# Predictions of a model fitted to DFT for materials that may not exist

Within ML-DFT-r2SCAN, a Ca2In contact to indium arsenide (110) is found to have an interface energy of -1.16 J/m². Within ML-DFT-HSE06, Zn2AlAsO6 (space group C2/c) is found to have a predicted band gap of 4.20 eV. strontium orthovanadate (space group Cmc2_1) was studied in ML-r²SCAN+U, where its mean linear thermal expansion at 300 K equals 12.0 ppm/K. A Fe substitutional on Ta in tantalum platinum selenide (Ta2Pt3Se8) (space group Pbam) was studied in ML-DD-RSH-CAM (remark: further charges may be stable), where its transition level above valence band (+1/0) equals 0.08 eV. Within ML-r²SCAN+rVV10 with HSE06 band edges, the ruthenium dioxide (100) [P4_2/mnm]/zinc metatitanate (0001) [R-3] interface (remark: this method failed a lab check) is found to have an electron barrier of 3.08 eV. Within ML-DFT-r2SCAN, manganese monosilicide deposited on a-HfO2, with 4.5 O/nm² at the interface (remark: a learned potential made the glass) is found to have a unrelaxed work of separation of 2.83 J/m². Within ML-DFT-r2SCAN, Ba4InGa4W5Au4 (space group P-3m1) is found to have a plasma frequency of 2.65 eV. Sr4Li3BeSi2S8 (space group P21) was studied in ML-DFT-r2SCAN, where its mean lattice thermal conductivity with one isotope of each element at 300 K by the Boltzmann equation in r2SCAN equals 1.43 W/(m K). Within ML-r²SCAN+rVV10, the tungsten(111)–1L-WSe2 interface is found to have a unrelaxed work of separation of 1.34 J/m². Within ML-r²SCANh, Ba10Hg5Te3Se12 (space group I-4m2) is found to have a static permittivity of 17.1. Within ML-HSE06+SOC, the Al0.1875Ga0.8125As0.75P0.25/GaAs1−xPx (x = 0.4375) heterojunction, pseudomorphic on GaP(001) (remark: this method failed a lab check) is found to have an electron barrier from the first layer into the second of 0.07 eV. the molybdenum(100)–1L-α-In2Se3 (tetrahedral indium down) interface was studied in ML-r²SCAN+rVV10 with HSE06 band edges (remark: this method failed a lab check), where its electron barrier equals 0.43 eV.